Estimates for ideal, clean interfaces

According to ML-predicted r²SCAN+rVV10, the interface between CoAl (110) and Fe2P-structured Pd2Si (11−21) (remark: this method has passed no lab check, and failed one on pairs that react) has a work of interfacial separation per unit area of 3.23 J/m2.
According to ML-predicted r²SCAN+rVV10, Fm-3m PrH2(111) on P-3m1 CaZn2P2(10-11) (remark: this method failed a lab check: work of separation) has an interface separation energy of 0.91 J/m2.